Surrogate-model predictions

[surrogate r2SCAN+rVV10] cubic LaSn3(111)/TiSi2(010) [Cmcm] interface: work of separation = 2.15 J/m²